Task: estimate the ML-r2SCAN and r2SCAN+rVV10 result for C$_{13}$H$_{19}$NO$_{2}$ (P$\bar{1}$).
Answer: optical index n 1.625

Task: estimate the ML-r²SCAN result for Ti3Au2S (P63/mmc).
Answer: minimum reflectance of the dip 46.4 %